Compound & Space group & Method & Remark & Result \\
\hline
Al3CrSe4 & P6_3mc, No. 186 & ML-r2SCAN and r2SCAN+rVV10 & - & static permittivity 8.3 \\
(100) In2O7Ra4 surface & P2_1/c, No. 14 & ML-r2SCAN & - & surface energy 0.60 J/m2 \\
Hf4PtRh5 & P2_1, No. 4 & ML-r2SCAN & - & estimated band gap 0.00 eV \\
YPt3 on Ge(110) & - & ML-r2SCAN & - & interface energy -0.01 J/m² \\
AgCaO8S2 & P2_1/m, No. 11 & ML-r2SCAN & - & mean electron mass 5.5 m_e \\
amorphous Fe0.81Hf0.19 & - & ML-r2SCAN & a learned potential made the glass & density 9.65 g/cm³ \\
Co2MnTi & P4/mmm, No. 123 & ML-r2SCAN & - & plasma frequency 3.56 eV \\
GaPt2Sc & Fm-3m, No. 225 & ML-r2SCAN & - & estimated band gap 0.00 eV \\